Surrogate-model predictions

- hexagonal La2O3 [P-3m1], C_La-C_O complex: surrogate HSE06 (remark: shallow levels aren't counted) E_C − ε(-3/-5) 0.65 eV
- sapphire (Al2O3), nearest-neighbour configuration of substitutional Zr on the Al site and Te at a site normally held by O: ML-predicted HSE06 (remark: shallow levels aren't counted) energy of the -1/-2 transition below the conduction band bottom 0.06 eV
- α-quartz SiO2, F_O-P_O complex: surrogate HSE06 (remark: shallow levels aren't counted) transition level below conduction band (+2/+1) 6.17 eV